All results below come from a machine-learned surrogate that estimates what the named method would give; none is a calculation or measurement. Some random noise has been added.

The ML-r2SCAN+rVV10 functional places the relaxed work of separation for Ta2C(01-12) (anti-CdI2 structure) covered first with P at a coverage of 0.93 ML and then with Os(0001) (remark: this method has passed no lab check, and failed one on pairs that react) at about 3.62 J/m².
The predicted binding energy (cost of moving the two defects far apart, all species neutral) for H at an interstitial site with substitutional Nb as its nearest neighbour in silicon, using ML-HSE06, is 1.34 eV.
ML-r2SCAN | an interface between amorphous ErLaO3 and Si(001) containing interstitial Zn (remark: an idealized interface; a learned potential made the glass) | interfacial segregation energy | -2.24 eV
For a pair of adjacent defects in SiGe, ordered as zinc blende (the real alloy is random) comprising the F_i defect and one Br atom in place of a host Ge atom, the binding energy (drop in energy from two distant neutral defects to one neutral pair) at the ML-HSE06 level of theory is 2.6 eV.
The value we adopt for the ML-r2SCAN energy of segregation (dopant at the optimal interface site minus dopant in the semiconductor) of Bi occupying one Ge site located at the Ge(111)/ScGe boundary (remark: an idealized interface) is -1.1 eV.
ML-HSE06 full dissociation energy (cost of separating the cluster into a vacancy and individual dopants, all neutral) for the dopant-decorated vacancy Sb2SiV in germanium: 2.84 eV.
Property: interface segregation energy; system: the Ca5Si3/Ge(001) heterointerface hosting substitutional B on the Ge site (remark: an idealized interface); ML-r2SCAN value: -0.7 eV.
